Estimates for ideal, clean interfaces

[ML-predicted r2SCAN+rVV10] ZnSe(100)/Ag2SO4(011) interface: ideal work of separation = 1.06 J m⁻²
[ML-predicted r2SCAN+rVV10] Ru2Si(010)/Ti3AlN(110) interface: ideal work of separation = 5.01 J m⁻²
[ML-predicted r2SCAN+rVV10] SrHg(100)/LaOF(001) interface (remark: this method failed a lab check: work of separation): ideal work of separation = 1.06 J m⁻²
[ML-predicted r2SCAN+rVV10] P-3m1 MgO2H2(0001) on Fm-3m K2Pt(111): ideal work of separation = 0.62 J m⁻²
[ML-predicted r2SCAN+rVV10] YAg(100)/CaAgAs(10-10) interface (remark: this method failed a lab check: work of separation): ideal work of separation = 2.53 J m⁻²
[ML-predicted r2SCAN+rVV10] VIr3(100)/ZnAl2Te4(100) interface (remark: this method failed a lab check: work of separation): ideal work of separation = 2.49 J m⁻²
[ML-predicted r2SCAN+rVV10] Pd2Ge(10-10)/Os(10-11) interface: ideal work of separation = 4.19 J m⁻²
[ML-predicted r2SCAN+rVV10] Sr-terminated SrZrO3(010) (orthorhombic perovskite structure)/Pb(001) interface (remark: this method failed a lab check: a work of adhesion's change between two substrates): ideal work of separation = 0.62 J m⁻²
[ML-predicted r2SCAN+rVV10] Cr(110)/Ag(110) interface: ideal work of separation = 2.87 J m⁻²
[ML-predicted r2SCAN+rVV10] NaBr(100)/SrHCl(001) interface: ideal work of separation = 0.52 J m⁻²
[ML-predicted r2SCAN+rVV10] HgIn(11-20)/MgAu(100) interface: ideal work of separation = 1.63 J m⁻²
[ML-predicted r2SCAN+rVV10] P63/mmc Ti2GaC(0001) on Immm V3B4(001): ideal work of separation = 4.49 J m⁻²
[ML-predicted r2SCAN+rVV10] CaTi2O4(001)/FeNi3(100) interface: ideal work of separation = 2.64 J m⁻²
[ML-predicted r2SCAN+rVV10] P6/mmm BaAg5(11-21) on Pm-3n Nb3Ge(100): ideal work of separation = 2.32 J m⁻²
[ML-predicted r2SCAN+rVV10] IrGe4(10-10)/Nb2AlC(0001) interface: ideal work of separation = 4 J m⁻²
[ML-predicted r2SCAN+rVV10] Fm-3m YH2(111) on I-42m Cu2ZnGeS4(110) (remark: this method failed a lab check: work of separation): ideal work of separation = 1.21 J m⁻²